These calculated values have been blurred a little, so none is exact.

The approximate hybrid DFT (HSE06) number for the metastable (3+/2+) level relative to the valence band maximum of a nitrogen dopant on an oxygen site in anatase TiO₂ (I4₁/amd, No. 141) is about 1.94 eV.
This section concerns the lanthanum–strontium complex (La_Hf–Sr_Hf) in ferroelectric orthorhombic HfO₂, whose metastable (2−/3−) level relative to the valence band maximum in approximate DFT (r2SCAN) is 0.58 eV.
Evaluating the metastable (0/−) level relative to the valence band maximum for the nitrogen–sulfur complex (N_O–S_O) in monoclinic HfO₂ (P2₁/c, No. 14) (remark: a level of N_O–S_O may be missing) with approximate DFT (r2SCAN) gives about 1.4 eV.
The table lists the approximate DFT (r2SCAN) metastable (0/−) level relative to the valence band maximum for the fluorine–silicon complex (F_O–Si_Hf) in ordered Hf₀.₅Zr₀.₅O₂ (Pc, No. 7, alloy in an ordered configuration) as about 4.1 eV.
Here the metastable (0/−) level relative to the valence band maximum for the carbon–oxygen complex (C_N–O_N) in sinoite (Si₂N₂O) (remark: C_N–O_N(0) has rearranged away from the named sites) is given by approximate DFT (r2SCAN) as about 4.04 eV.
